Surrogate-model predictions

compound & functional & remark & W$_{sep}$ [J/m2] \\
\hline
trigonal Te (10-10)/tetragonal PrOBr (001) & ML-predicted r2SCAN+rVV10 & - & 0.22 \\
tetragonal Pt$_{3}$Ge (101)/tetragonal In (001) & ML-predicted r2SCAN+rVV10 & - & 2.31 \\
P6/mmm YSi2(10-11) on F-43m TbNiSb(110) & ML-predicted r2SCAN+rVV10 & this method failed a lab check: work of separation & 1.79 \\
cubic Co (111)/cubic SnF$_{3}$ (110) & ML-predicted r2SCAN+rVV10 & this method failed a lab check: work of separation & 1.07 \\
cubic K (110)/orthorhombic FeAs$_{2}$ (010) & ML-predicted r2SCAN+rVV10 & this method failed a lab check: work of separation & 1.07 \\
P-3m1 Ni2In3(01-11) on Fm-3m Cu(110) & ML-predicted r2SCAN+rVV10 & - & 2.4 \\
Pbam Ti9Se2(010) on Pa-3 MgTe2(100) & ML-predicted r2SCAN+rVV10 & this method failed a lab check: work of separation & 1.66 \\
tetragonal ZrSiS (001)/trigonal Ti$_{6}$O (0001) & ML-predicted r2SCAN+rVV10 & - & 3.08 \\
cubic Nb$_{3}$Sn (110)/cubic Nb$_{3}$Pt (110) & ML-predicted r2SCAN+rVV10 & - & 6.07 \\
tetragonal Ca$_{4}$As$_{2}$O (101)/trigonal CaMg$_{2}$Bi$_{2}$ (0001) & ML-predicted r2SCAN+rVV10 & - & 1.15 \\
cubic Rh$_{2}$P (100)/cubic YAg (110) & ML-predicted r2SCAN+rVV10 & - & 4.06 \\
I4/mmm Ca4As2O(101) on R-3m KErTe2(10-11) & ML-predicted r2SCAN+rVV10 & - & 0.95 \\
Nb (110) on a ruthenium diboride-structured RuB$_{2}$ (210) substrate & ML-predicted r2SCAN+rVV10 & this method has passed no lab check, and failed one on pairs that react & 4.55 \\
hexagonal Ru (10-10)/hexagonal TaB$_{2}$ (10-11) & ML-predicted r2SCAN+rVV10 & - & 4.81 \\
tetragonal Sn (110)/rhombohedral B (11-20) & ML-predicted r2SCAN+rVV10 & this method failed a lab check: work of separation & 2.31 \\
orthorhombic ScSi (010)/orthorhombic Sr$_{2}$Si (010) & ML-predicted r2SCAN+rVV10 & this method failed a lab check: work of separation & 1.18 \\
hexagonal Sm (0001)/rhombohedral Zr$_{3}$O (0001) & ML-predicted r2SCAN+rVV10 & - & 2.91 \\
hexagonal MoP (0001)/rhombohedral RbPrSe$_{2}$ (0001) & ML-predicted r2SCAN+rVV10 & this method failed a lab check: work of separation & 0.66 \\
rhombohedral Sb (0001)/monoclinic XeF$_{3}$ (10-1) & ML-predicted r2SCAN+rVV10 & this method failed a lab check: work of separation & 1.31 \\
cubic YMg (100)/rhombohedral Ba$_{3}$As$_{2}$O$_{8}$ (01-12) & ML-predicted r2SCAN+rVV10 & this method failed a lab check: work of separation & 1.24 \\
I-42d MgSiAs2(101) on P-42m AgIn5Se8(001) & ML-predicted r2SCAN+rVV10 & - & 0.73 \\
orthorhombic Na$_{2}$PtO$_{2}$ (010)/trigonal HfSe$_{2}$ (0001) & ML-predicted r2SCAN+rVV10 & - & 0.57 \\
orthorhombic YGe (111)/cubic SrF$_{2}$ (111) & ML-predicted r2SCAN+rVV10 & this method failed a lab check: work of separation & 0.76 \\
tetragonal Hf$_{2}$Si (101)/cubic TaC (100) & ML-predicted r2SCAN+rVV10 & - & 3.07 \\
Pbcn W2C(101) on R-3m BaSiF6(11-20) & ML-predicted r2SCAN+rVV10 & this method failed a lab check: work of separation & 0.56 \\
Fm-3m AcH2(110) on P42/nmc Nb4O5(100) & ML-predicted r2SCAN+rVV10 & - & 1.82 \\
rhombohedral Bi$_{4}$Se$_{3}$ (0001)/rhombohedral RbDyO$_{2}$ (10-14) & ML-predicted r2SCAN+rVV10 & this method failed a lab check: work of separation & 0.43 \\
tetragonal Pt$_{2}$Si (112)/cubic NiAl (110) & ML-predicted r2SCAN+rVV10 & - & 3.49 \\
orthorhombic Ag$_{3}$Sn (001)/cubic HfN (100) & ML-predicted r2SCAN+rVV10 & - & 1.73 \\
Cmcm ZrSi(010) on Fddd TiSi2(111) & ML-predicted r2SCAN+rVV10 & - & 2.28 \\
Im-3m W(111) on Fd-3m Si(111) & ML-predicted r2SCAN+rVV10 & this method failed a lab check: work of separation & 4.5 \\
cubic NdCd (100)/cubic PrMg (100) & ML-predicted r2SCAN+rVV10 & - & 2.48 \\